lithium aluminum disulfide features an ML-estimated bandgap of 4.6 electronvolts.